## orthorhombic LuYB2O6 (Pmn21)
ML-r2SCAN results
remark: without LO-TO splitting
top optical phonon: 1364 cm⁻¹

## monoclinic Ca3Ga2As4 (calcium gallium arsenide) (C2/c), Ga antisite on the Ca site
ML-r²SCAN with HSE06 band edges results
remark: further charges may be stable
transition level above valence band (0/-1): 0.3 eV

## InP/InGaP (93.75% In) heterojunction (substrate: InP(110))
ML-HSE06 + spin-orbit coupling results
remark: this method failed a lab check
electron barrier from the first layer into the second: 0.0 eV

## amorphous BiAlWOx (Bi:Al:W = 42:38:20)
ML-r²SCAN+rVV10 results
remark: a learned potential made the glass
density: 6.5 g/cm³

## ZrVSi on GaAs(110)
ML-r2SCAN results
interface energy: 0.3 J/m²

## Al2TeO6 (Pnma), (110) surface
ML-r2SCAN results
surface energy: 1.5 J/m²

## amorphous SiLaBOx (Si:La:B = 65:32:3)
ML-r²SCAN+rVV10 results
remark: a learned potential made the glass
Young's modulus: 69 GPa

## monoclinic NaLi2Bi3S6 (sodium lithium bismuth sulfide) (C2/m), (310) surface
ML-r²SCAN+rVV10 results
ionization potential: 5.0 eV

## tetragonal TiP2S8 (P-4n2)
ML-r²SCAN+rVV10 results
energy of formation: -0.5 eV per atom

## cubic Cu3TaTe4 (copper tantalum telluride) (P-43m)
ML-r2SCAN results
hole mass: 0.6 m_e

## Bi impurity in HCP Co at T = 500 K
ML-r2SCAN results
free energy of segregation to grain boundaries: -1.0 eV

## triclinic CaCuCr2O8 (calcium copper chromium oxide) (P-1)
ML-r2SCAN results
mean electron mass: 10 electron masses

## SrRhGa2 (Pnma), (001) surface
ML-r2SCAN results
adsorption energy of H by r2SCAN: -0.5 eV

## triclinic Y9Sb3Te18P4Se6 (P-1)
ML-r²SCAN+rVV10 results
mean linear thermal expansion at 300 K: 14 ppm/K

## Mg17Mn3V5O25 (Cm)
ML-r2SCAN results
bulk modulus: 172 GPa

## triclinic Si3TeS3O2 (P1)
ML-r²SCAN+D4 results
shear modulus: 15 GPa

## tetragonal Zr3Si2 (zirconium silicide) (P4/mbm), (110) surface
ML-r2SCAN results
work function: 3.8 eV

## tetragonal KWN2 (potassium tungsten nitride) (I-42d), (101) surface
ML-r2SCAN results
surface energy: 0.6 J/m²

## monoclinic KRbHfOS2 (C2/m)
ML-r²SCAN+rVV10 results
hole mass: 1.9 m_e

## 1L-α-In2Se3 (tetrahedral In down)/Cu(110) interface
ML-r²SCAN+rVV10 results
unrelaxed work of separation: 0.9 J/m²

## orthorhombic La2Mg2Sn5P5 (lanthanum magnesium tin phosphide) (Cmcm)
ML-r²SCAN+rVV10 results
plasma frequency: 3.3 eV

## orthorhombic Mn2Cu3Si3 (manganese copper silicide) (Pnma)
ML-r2SCAN results
predicted band gap: 0.0 eV

## orthorhombic Ga-Ni-Pt compound Ga10Ni15Pt (P2221), (201) surface
ML-r2SCAN results
adsorption energy of S by r2SCAN: -1.9 eV

## 1L-SnS/Bi(0001) interface
ML-r²SCAN+rVV10 with HSE06 band edges results
remark: this method failed a lab check
electron barrier: 1.0 eV